Surrogate-model predictions

At the estimated DFT-HSE06 level, Fe_Al–Hf_Al in α-Al₂O₃ (remark: shallow levels aren't counted) shows a (0/+) thermodynamic transition level above the valence band edge of 3.43 eV. At the surrogate DFT-HSE06 level, Cᵢ–Fᵢ in monoclinic HfO₂ (P2₁/c, no. 14) (remark: shallow levels aren't counted) shows a (0/+) thermodynamic transition level above the valence band edge of 3.25 eV.